Machine-learning estimates, not calculations

Crystal, Symmetry, System, Functional, Remark, Result
monoclinic HfO2, -, first-neighbour pair formed by a vacancy left by a missing Hf atom and an extra Co atom between lattice sites, ML-estimated HSE06, shallow levels aren't counted, thermodynamic -2/-3 level above the valence band 4.09 eV
α-quartz SiO2, -, Be in place of one Si atom beside Ba replacing a Si atom, ML-predicted HSE06, shallow levels aren't counted, transition level for +1/0 relative to the VBM 1.22 eV
4H-SiC, -, Al-on-C substitution next to one Ru atom in place of a host C atom, surrogate HSE06, shallow levels aren't counted, transition level above valence band (+2/+1) 1.26 eV
wurtzite ZnO, P63mc, Fe on the Zn sublattice with interstitial Be as its nearest neighbour, ML-predicted HSE06, shallow levels aren't counted, transition level above valence band (+3/+2) 0.56 eV
α-Al2O3, -, nearest-neighbour configuration of one Be atom in an interstitial position and the Al monovacancy, ML-HSE06, shallow levels aren't counted, -1/-3 charge-state transition energy above the VBM 7.65 eV
ZB GaAs, -, C atom at an interstitial site next to a Cl_i interstitial, ML-predicted HSE06, shallow levels aren't counted, transition level above valence band (0/-1) 0.91 eV
monoclinic Ga2O3, -, Al_Ga substitution next to antimony on the gallium site, ML-estimated HSE06, shallow levels aren't counted, thermodynamic +2/0 level above the valence band 3.39 eV
bixbyite In2O3, -, substitutional Sb on the In site immediately neighbouring N at a site normally held by O, ML-estimated HSE06, shallow levels aren't counted, +4/+3 ionization level above the VBM 0.7 eV
"Hf0.5Zr0.5O2 in hafnia's polar orthorhombic form, with Hf and Zr in alternate (001) planes", -, nearest-neighbour configuration of Al at a site normally held by Hf and Ge occupying one Hf site, ML-predicted HSE06, shallow levels aren't counted, energy of the -1/-3 transition above the valence band top 4.32 eV
wurtzite GaN, -, As on N's site next to Nb on Ga's site, ML-predicted HSE06, shallow levels aren't counted, +1/0 charge-state transition energy above the VBM 2.59 eV
monoclinic ZrO2, -, In on Zr's site next to Sr on Zr's site, estimated HSE06, shallow levels aren't counted, ε(0/-1) referenced to the valence band edge 0.74 eV
silicon, -, "complex of an extra, interstitial C atom and a Ni interstitial", ML-predicted HSE06, shallow levels aren't counted, ε(+1/0) above the valence band maximum 0.18 eV
hexagonal La2O3, -, first-neighbour pair formed by Sc occupying one La site and one Sr atom in place of a host La atom, ML-predicted HSE06, shallow levels aren't counted, transition level above valence band (+1/0) 0.66 eV